Machine-learning estimates, not calculations

We ran ML-predicted HSE06 on O on Si's site next to Sb on C's site in 4H-SiC (P63mc) (remark: shallow levels aren't counted) and found that its energy of the +2/+1 transition above the valence band top is 0.38 eV.
We ran ML-estimated HSE06 on Zn on the Hf sublattice with the O monovacancy as its nearest neighbour in HfZrO4 (Pc) (an ordered alloy) (remark: shallow levels aren't counted) and found that its ε(-2/-4) referenced to the valence band edge is 5.32 eV.
When Nb on the Ga site next to a Ga vacancy in wurtzite GaN is calculated with estimated HSE06 (remark: shallow levels aren't counted), the ε(+2/+1) − E_V is 0.32 eV.
We ran estimated HSE06 on the Li-on-Hf substitution and one W atom in place of a host Hf atom side by side in monoclinic HfO2 (P21/c) (remark: shallow levels aren't counted) and found that its transition level above valence band (-3/-4) is 5.62 eV.
We ran ML-predicted HSE06 on silver substituting for silicon next to a gold atom occupying a silicon site in c-Si (remark: shallow levels aren't counted) and found that its E(0/-1) − E_VBM is 0.69 eV.
When a Nb_Zr substitution next to a Ti_Zr substitution in monoclinic ZrO2 (P21/c) is calculated with ML-estimated HSE06 (remark: shallow levels aren't counted), the +2/+1 level, VBM-referenced is 0.23 eV.